Q: What does ML-r2SCAN meta-GGA give for CaRu4P12 (P-31c, no. 163)?
A: The cv at 298 K is 0.440 kJ/(kg K).